Neural-network predictions for real and hypothetical materials

[ML-r²SCAN+U] Li₂VF₅ in C2/c: effective mass of a hole (m*h) = 27.8 mₑ
[ML-r²SCAN+rVV10] ThRhPd₂ in P4/mmm: shear modulus μ = 65 GPa